{"compound": "WCoGe(210) slab", "space_group": "Pnma", "method": "ML-DFT-r2SCAN", "direction-averaged surface stress (tensile positive) [N/m]": 3.52}
{"compound": "Ag2MgGeTe2Se2", "space_group": "C2", "system": "(100) surface", "method": "ML-r²SCAN+rVV10", "direction-averaged surface stress (tensile positive) [N/m]": 0.24}
{"compound": "Y2O2S(0001) slab", "space_group": "P-3m1", "method": "ML-DFT-r2SCAN", "direction-averaged surface stress (tensile positive) [N/m]": 4.28}
{"compound": "ScOF(001) slab", "space_group": "Pmmn", "method": "ML-r²SCAN+rVV10", "direction-averaged surface stress (tensile positive) [N/m]": 0.08}
{"compound": "CaGeF6(01-12) slab", "space_group": "R-3", "method": "ML-DFT-r2SCAN", "direction-averaged surface stress (tensile positive) [N/m]": 0.28}
{"compound": "Be3TeSe2(010) slab", "space_group": "Cc", "method": "ML-r²SCAN+rVV10", "direction-averaged surface stress (tensile positive) [N/m]": 0.31}
{"compound": "Nb4HfGe3(001) slab", "space_group": "I4/mcm", "method": "ML-DFT-r2SCAN", "direction-averaged surface stress (tensile positive) [N/m]": 1.77}
{"compound": "TiIrPdAl", "space_group": "I-4m2", "system": "(112) surface", "method": "ML-DFT-r2SCAN", "direction-averaged surface stress (tensile positive) [N/m]": 2.81}
{"compound": "MgGe2Se3(001) slab", "space_group": "Immm", "method": "ML-DFT-r2SCAN", "direction-averaged surface stress (tensile positive) [N/m]": 0.04}
{"compound": "Rh5ZnGa4", "space_group": "P4/mmm", "system": "(001) surface", "method": "ML-DFT-r2SCAN", "direction-averaged surface stress (tensile positive) [N/m]": 1.51}
{"compound": "ThCuS2(112) slab", "space_group": "P4/nmm", "method": "ML-DFT-r2SCAN", "direction-averaged surface stress (tensile positive) [N/m]": 1.28}
{"compound": "Hf3Te(211) slab", "space_group": "Pm-3m", "method": "ML-DFT-r2SCAN", "direction-averaged surface stress (tensile positive) [N/m]": 1.69}
{"compound": "InAsO4(100) slab", "space_group": "I4_1md", "method": "ML-DFT-r2SCAN", "direction-averaged surface stress (tensile positive) [N/m]": 1.18}
{"compound": "Er2MgS4", "space_group": "Fd-3m", "system": "(100) surface", "method": "ML-DFT-r2SCAN", "direction-averaged surface stress (tensile positive) [N/m]": 0.41}
{"compound": "CaPd3Ge2(201) slab", "space_group": "C2/m", "method": "ML-DFT-r2SCAN", "direction-averaged surface stress (tensile positive) [N/m]": 1.02}
{"compound": "MgMn(110) slab", "space_group": "Pm-3m", "method": "ML-DFT-r2SCAN", "direction-averaged surface stress (tensile positive) [N/m]": 0.68}
{"compound": "Pd2Co(103) slab", "space_group": "I4/mmm", "method": "ML-DFT-r2SCAN", "direction-averaged surface stress (tensile positive) [N/m]": 1.67}
{"compound": "Li4RuH6(0001) slab", "space_group": "R-3c", "method": "ML-DFT-r2SCAN", "direction-averaged surface stress (tensile positive) [N/m]": 0.35}
{"compound": "ZrSi(010) slab", "space_group": "Cmcm", "method": "ML-DFT-r2SCAN", "direction-averaged surface stress (tensile positive) [N/m]": 1.13}
{"compound": "Al4Ga7N10(201) slab", "space_group": "P4_2/mnm", "method": "ML-DFT-r2SCAN", "direction-averaged surface stress (tensile positive) [N/m]": 1.30}
{"compound": "MgCdTe2", "space_group": "Amm2", "system": "(011) surface", "method": "ML-r²SCAN+rVV10", "direction-averaged surface stress (tensile positive) [N/m]": 0.16}
{"compound": "Li3Th(PSe4)(P2Se7)", "space_group": "P-1", "system": "(010) face", "method": "ML-DFT-r2SCAN", "direction-averaged surface stress (tensile positive) [N/m]": 0.11}
{"compound": "MgHf2Rh4Al(10-14) slab", "space_group": "R-3m", "method": "ML-DFT-r2SCAN", "direction-averaged surface stress (tensile positive) [N/m]": 3.30}
{"compound": "GeO2(010) slab", "space_group": "Pbcn", "method": "ML-DFT-r2SCAN", "direction-averaged surface stress (tensile positive) [N/m]": 1.39}
{"compound": "SrFe(001) slab", "space_group": "Cmcm", "method": "ML-DFT-r2SCAN", "direction-averaged surface stress (tensile positive) [N/m]": 0.39}
{"compound": "Gd2Zr12Ag3Au3", "space_group": "P4/mmm", "system": "(115) surface", "method": "ML-DFT-r2SCAN", "direction-averaged surface stress (tensile positive) [N/m]": 1.64}
{"compound": "RbBaTaSe4(101) slab", "space_group": "Pnma", "method": "ML-r²SCAN+rVV10", "direction-averaged surface stress (tensile positive) [N/m]": 0.12}
{"compound": "CaMn2P2(101) slab", "space_group": "I4/mmm", "method": "ML-DFT-r2SCAN", "direction-averaged surface stress (tensile positive) [N/m]": 0.13}
{"compound": "SnSiO4", "space_group": "Cmcm", "system": "(100) surface", "method": "ML-DFT-r2SCAN", "direction-averaged surface stress (tensile positive) [N/m]": 0.78}
{"compound": "PbNb2O6(010) slab", "space_group": "C2/m", "method": "ML-r²SCAN+U", "direction-averaged surface stress (tensile positive) [N/m]": 0.97}
{"compound": "ordered In0.25Al0.75Sb(110) slab", "space_group": "P-43m", "method": "ML-r²SCAN+rVV10", "direction-averaged surface stress (tensile positive) [N/m]": 0.62}
{"compound": "trirutile-type NiSb2O6(001) slab", "method": "ML-r²SCAN+U", "direction-averaged surface stress (tensile positive) [N/m]": 0.34}